Task: estimate the ML-RPBE result for Ge1 In5 Pd2 Zr5(110) surface (space group Cmcm).
Answer: E_ad of N using RPBE -1.5 eV

Task: estimate the ML-DFT-r2SCAN result for B2 C16 Ca1(010) surface (space group Cm).
Answer: E_ads(N) from r2SCAN -0.6 eV

Q: What does ML-RPBE give for Ca1 N2 Ti1(001) surface (space group P4/nmm)?
A: The E_ad of H using RPBE is 0.1 eV.

Task: estimate the ML model of the study of adsorption in HSE06 (starting from r2SCAN's structures) result for Bi1 Cu1 O4 Ti1(221) surface (space group Cmme).
Answer: HSE06 ΔE_ads(H) 0.1 eV

Q: What does ML-RPBE give for Cu3 Rh4 Sb1(100) surface (space group Pmma)?
A: The ΔE_H₂O* (RPBE) is -0.2 eV.

Q: What does an ML model of the study of adsorption in HSE06+D4 (starting from r2SCAN's structures) give for Cs1 In2 La3 Se6(001) surface (space group P1̄)?
A: The adsorption energy ΔE_H calculated with HSE06+D4 is 1.1 eV.

Task: estimate the ML model of the study of adsorption in HSE06+D4 (starting from r2SCAN's structures) result for the (101) surface of Ce3Y4MnIn4Si2 (space group P4/mmm).
Answer: adsorption energy ΔE_F calculated with HSE06+D4 -2.9 eV

Task: estimate the ML model of the study of adsorption in HSE06+D4 (starting from r2SCAN's structures) result for O3 V4(101) surface (space group C2/m).
Answer: adsorption energy ΔE_H calculated with HSE06+D4 -0.7 eV

Task: estimate the ML-RPBE result for Ge1 Ir1(011) surface (space group Pnma).
Answer: E_ad of S using RPBE -0.5 eV

Task: estimate the ML-BEEF-vdW, on RPBE's structures result for Be1 Hf1 Ti2(110) surface (space group Fm3̄m).
Answer: BEEF-vdW adsorption energy of CO -3.1 eV

Task: estimate the ML-RPBE result for the (012) surface of Si17O6N14 (space group P21).
Answer: E_ad of C using RPBE 2.8 eV

Q: What does ML-DFT-r2SCAN give for the (111) surface of CaCo4O6 (space group Cmcm)?
A: The E_ads(S) from r2SCAN is -0.7 eV.

Q: What does ML-DFT-r2SCAN give for a (202̄1) slab of titanium diboride (TiB₂) (space group P6/mmm)?
A: The E_ads(N) from r2SCAN is -2.0 eV.

Task: estimate the ML-RPBE result for the (212) surface of Mg2HfTiRh4 (space group P4/mmm).
Answer: E_ad of H using RPBE -0.7 eV

Q: What does ML-BEEF-vdW, on RPBE's structures give for Ga1 Ni1 Tm1(112̄1) surface (space group P6̄2m)?
A: The E_ads(H) from BEEF-vdW is -0.6 eV.

Task: estimate the ML-DFT-r2SCAN result for As3 Ge1 Zr2(001) surface (space group P4̄m2).
Answer: E_ads(F) from r2SCAN -0.7 eV

Q: What does an ML model of the study of adsorption in HSE06 (starting from r2SCAN+rVV10's structures) give for the (110) surface of MnAlSi (space group I4mm)?
A: The HSE06 ΔE_ads(H) is -0.7 eV.

Task: estimate the ML-DFT-r2SCAN result for the (100) surface of PbGe53 (space group F-43m).
Answer: E_ads(H) from r2SCAN -0.4 eV

Task: estimate the ML model of the study of adsorption in HSE06 (starting from r2SCAN+rVV10's structures) result for Bi1 Fe2 In3(001) surface (space group I4/mmm).
Answer: HSE06 ΔE_ads(S) -0.3 eV

Task: estimate the ML-DFT-r2SCAN result for the (0001) surface of Pd2AsS2 (space group P63/mmc).
Answer: DFT-r2SCAN OH adsorption energy 1.0 eV

Task: estimate the ML model of the study of adsorption in HSE06 (starting from r2SCAN's structures) result for the (11-22) surface of Ti5Sn3 (space group P63/mcm).
Answer: HSE06 ΔE_ads(Cl) -2.7 eV

Q: What does ML-RPBE give for the (110) surface of TcCoSi4 (space group I4/mcm)?
A: The E_ad of H using RPBE is -0.3 eV.

Q: What does ML-RPBE give for the (110) surface of Sc6Pd7Al16 (space group Fm-3m)?
A: The E_ad of Cl using RPBE is -2.5 eV.

Q: What does an ML model of the study of adsorption in HSE06+D4 (starting from r2SCAN's structures) give for the (101) surface of Hf5In7 (space group I4mm)?
A: The adsorption energy ΔE_H calculated with HSE06+D4 is -0.9 eV.

Task: estimate the ML-DFT-r2SCAN result for the (010) surface of NiIr2 (space group Immm).
Answer: E_ads(Cl) from r2SCAN -1.4 eV

Q: What does ML-DFT-r2SCAN give for the (110) surface of RuGe (space group P213)?
A: The E_ads(O) from r2SCAN is 0.0 eV.

Q: What does ML-RPBE give for a (100) slab of beryllium diboride (BeB₂) (space group Pnma)?
A: The ΔE_CO* (RPBE) is -0.9 eV.

Task: estimate the ML-RPBE result for the (210) surface of LaHfAg2SbPt (space group Pnma).
Answer: ΔE_CO* (RPBE) -1.1 eV

Q: What does ML-DFT-r2SCAN give for the (010) surface of Ag2CdGeSe2S2 (space group Pc)?
A: The E_ads(N) from r2SCAN is 2.3 eV.

Q: What does ML-RPBE give for Ni4 Ta2 W3(103) surface (space group I4mm)?
A: The E_ad of O using RPBE is -2.0 eV.

Q: What does ML-DFT-r2SCAN give for Fe1 Ge2 Ti1(101̄0) surface (space group P6₃/mmc)?
A: The E_ads(N) from r2SCAN is -0.9 eV.

Task: estimate the ML-DFT-r2SCAN result for the (11-23) surface of SrFe2Ni3Sn5 (space group R3).
Answer: E_ads(H) from r2SCAN -0.6 eV